Estimates for ideal, clean interfaces

| Formula | Method | Work of separation (WoS) [J/m^2] |
|---|---|---|
| I4/mmm Pr2O2Te(103) on Ia-3d Gd3Ga5O12(110) | estimated r2SCAN+rVV10 | 1.48 |